These calculated values have been blurred a little, so none is exact

With approximate DFT-r2SCAN, we obtain for interstitial vanadium diffusion in BeO in P6₃mc (wurtzite, q=+2, unpaired electrons: 3) a 2D migration barrier in the (0 0 1) plane of 1.71 eV.
With approximate DFT-r2SCAN, we obtain for S migration by the vacancy mechanism in Al2O3 in R-3c (corundum, on O's site, paired with a vacancy of O, charge 0) (remark: At the highest saddle the closed shell isn't the lowest electronic state) a 2D migration barrier in the (0 0 1) plane of 5.38 eV.
With approximate DFT-HSE06, we obtain for Cl migration by the interstitial mechanism in In2O3 in Ia-3 (bixbyite, charge +1) a barrier to long-range migration in three dimensions of 1.25 eV.